Machine-learning estimates, not calculations

cubic NdHg(110)/monoclinic Cu2GeS3(010) stack by ML-estimated r²SCAN+rVV10 (remark: this method failed a lab check: work of separation) → interface separation energy 1.92 J m⁻²
cubic Co(111)/tetragonal CuBSe2(110) stack by ML-estimated r²SCAN+rVV10 (remark: this method failed a lab check: work of separation) → interface separation energy 1.78 J m⁻²
hexagonal Ti(0001)/monoclinic Ga2O3(100) stack by ML-estimated r²SCAN+rVV10 (remark: this method failed a lab check: work of separation) → interface separation energy 2.75 J m⁻²
hexagonal YGa2(11-20)/tetragonal Hf2Ge(211) stack by ML-estimated r²SCAN+rVV10 → interface separation energy 2.81 J m⁻²
orthorhombic NiGe(001)/hexagonal Ru(10-10) stack by ML-estimated r²SCAN+rVV10 → interface separation energy 3.69 J m⁻²
cubic SrPd2(100)/cubic GaAs(100) stack by ML-estimated r²SCAN+rVV10 (remark: this method failed a lab check: work of separation) → interface separation energy 2.41 J m⁻²
tetragonal TiAl3(001)/cubic TiW(111) [bcc (111)] stack by ML-estimated r²SCAN+rVV10 → interface separation energy 3.92 J m⁻²
trigonal Ta2N(11-2-1)/hexagonal Be(10-10) stack by ML-estimated r²SCAN+rVV10 → interface separation energy 3.72 J m⁻²
TiSi2(021) [Cmcm]/rhombohedral Ca2PI(0001) stack by ML-estimated r²SCAN+rVV10 (remark: this method failed a lab check: work of separation) → interface separation energy 0.23 J m⁻²
orthorhombic GeS(100)/rhombohedral Bi4Te3(10-14) stack by ML-estimated r²SCAN+rVV10 → interface separation energy 0.33 J m⁻²
CuPd(110) deposited on GaN(11−20) by ML-estimated r²SCAN+rVV10 (remark: this method failed its lab check) → work of interfacial separation per unit area 2.02 J m⁻²
cubic VN(100)/tetragonal CrO2(100) stack by ML-estimated r²SCAN+rVV10 → interface separation energy 2.34 J m⁻²